Rough figures, taken from calculations and perturbed at random

Q: What does approximate HSE06 give for Al occupying one Hf site as a nearest neighbour of one Sn atom in place of a host Hf atom in m-HfO2?
A: The E_B (neutral) is 0.24 eV.